Estimates for ideal, clean interfaces

film of Cu<sub>6</sub>Sn<sub>5</sub>(100) on BaGeF<sub>6</sub>(01-12) by ML-r2SCAN+rVV10 (remark: this method failed a lab check: work of separation) => work per unit area to separate the interface into two free surfaces 0.5 J/m²
film of HfSiO<sub>4</sub>(110) on CaS(100) by ML-r2SCAN+rVV10 => work per unit area to separate the interface into two free surfaces 0.4 J/m²
P63/mmc Er(10-11) on Fm-3m Be2C(111) by ML-r2SCAN+rVV10 (remark: this method failed a lab check: work of separation) => work per unit area to separate the interface into two free surfaces 1.8 J/m²
film of LiO(0001) on CrCl<sub>3</sub>(0001) by ML-r2SCAN+rVV10 => work per unit area to separate the interface into two free surfaces 0.4 J/m²
film of Ti<sub>6</sub>O(0001) on ZrTe<sub>2</sub>(0001) by ML-r2SCAN+rVV10 => work per unit area to separate the interface into two free surfaces 2 J/m²
Pnma LaYO3(001) on F-43m TiPtGe(110) by ML-r2SCAN+rVV10 => work per unit area to separate the interface into two free surfaces 2.6 J/m²
film of Co<sub>2</sub>B(110) on CoAl(110) by ML-r2SCAN+rVV10 => work per unit area to separate the interface into two free surfaces 4.6 J/m²
P42/mnm TaO2(101) on R-3m PdCoO2(0001) by ML-r2SCAN+rVV10 => work per unit area to separate the interface into two free surfaces 4.2 J/m²
Pm-3m Sc3InN(100) on P-421m BaS3(001) by ML-r2SCAN+rVV10 (remark: this method failed a lab check: work of separation) => work per unit area to separate the interface into two free surfaces 3.7 J/m²
film of Ta<sub>2</sub>Si(112) on V<sub>2</sub>AlC(0001) by ML-r2SCAN+rVV10 => work per unit area to separate the interface into two free surfaces 5 J/m²
Cmcm YGe3(001) on I41md NbAs(001) by ML-r2SCAN+rVV10 => work per unit area to separate the interface into two free surfaces 3.3 J/m²
film of LaCd(100) on Ni<sub>2</sub>B(101) by ML-r2SCAN+rVV10 => work per unit area to separate the interface into two free surfaces 3.6 J/m²
film of Os(10-11) on Mg<sub>2</sub>Sn(111) by ML-r2SCAN+rVV10 (remark: this method failed a lab check: work of separation) => work per unit area to separate the interface into two free surfaces 2.5 J/m²